Machine-learned estimates follow: all values approximate what the named method would give, and none is a calculation or measurement. Some random noise has been added.

The short answer is that the ML-DFT-r2SCAN work of separation (relaxed separated slabs minus the joined interface, per unit area, with the impurity on its preferred side) for In(101) deposited over hydrogen at a dose of 1.4e15 cm^-2 on Hf-terminated SrHfO3(101) (remark: not checked against measurements) is 0.25 J/m^2.
The ML-DFT-r2SCAN result for the dopant segregation energy (best interface site relative to the semiconductor interior, negative if the interface is preferred) of the Na_i defect at the interface that Si(110) forms with Yb (remark: an idealized interface) is -1.8 eV.
Within the ML-DFT-HSE06 approximation, the E_b for neutral pair from neutral constituents (positive means attraction) for interstitial Cl next to interstitial F in zinc-blende GaSb (F-43m) takes the value 1.63 eV.
For the minimum segregation energy (interface minus semiconductor interior, at the most favourable site) of substitutional boron at the plane of contact between Ta0.9Nb0.1O2.5 and Si(001) (remark: an idealized interface; a learned potential made the glass), ML-DFT-r2SCAN yields -0.8 eV.
Within the ML-DFT-HSE06 approximation, the interstitial trapping energy for platinum at an interstitial site attached to a cluster of two Al substituted next to a vacancy in diamond cubic elemental silicon (remark: all defects neutral) takes the value about 4.1 eV.
For a system consisting of Ru(0001)/C-terminated W2C(110) with fluorine at a coverage of 2/3 ML between film and substrate (remark: this method has passed no lab check, and failed one on pairs that react), the ML-r²SCAN+rVV10 relaxed work of separation is about 1.05 J/m^2.
Note on Cu on Ge's site next to Se on Ge's site in diamond-cubic Ge (Fd-3m): binding energy Eb for neutral defects (> 0 is attractive) with ML-DFT-HSE06 is 2.35 eV.
For W(110) on NaF(001) with 0.58 ML of oxygen where the two meet (remark: not checked against measurements), we find the ML-DFT-r2SCAN relaxed separation work to be 0.1 J/m^2.
ML-DFT-HSE06 predicts the pair binding energy (neutral pair from neutral constituents, energy cost of separating the pair) for a nearest-neighbor V_Hf–V_O pair in hafnium(IV) silicate (#141) to be 7.0 eV.
For Be(0001)/B-terminated TaB2(0001) with boron impurities at 6.9e14 cm⁻² between film and substrate (remark: not checked against measurements), the ML-DFT-r2SCAN work of separation after relaxation is about 1.53 J/m^2.
